formula, space group, system, method, remark, result
InGaAs (In content 18.75%)/InAlP (In content 68.75%) interface (substrate: InP(110)), -, -, ML-HSE06 + spin-orbit coupling, this method failed a lab check, electron barrier from the first layer into the second 0.61 eV
NaPO₃ (sodium metaphosphate), R3̄c, "(101̄4) facet, from the bulk band edges", ML-DFT (r2SCAN), -, ionization potential 7.80 eV
B₁₈Te₂₁N₄, R32, -, "ML-r2SCAN, quasi-harmonic to first order", -, mean linear thermal expansion at 300 K by r2SCAN 8.2 10⁻⁶/K
Ta₄BeGe, P1, -, ML-DFT (r2SCAN), -, energy of formation -0.29 eV per atom
Li₁₃Nb₃Cd₃O₁₇, C2/m, -, ML-DFT (r2SCAN), -, electronic permittivity 3.91
Li₃Rh₂PuS₆, C2/m, "O-on-S substitution, in the growth that favours it most", ML-r2SCAN with HSE06 band edges, further charges may be stable, formation energy with Fermi level in mid gap 1.24 eV
RhGa3, P4/nmm, -, ML-DFT (r2SCAN), -, resistivity at 300 K 52 μΩ cm
film of cubic NbRh₃(111) on trigonal CuScS₂(112̄0), -, -, ML-r2SCAN+rVV10, this method failed a lab check, work of separation 2.37 J/m²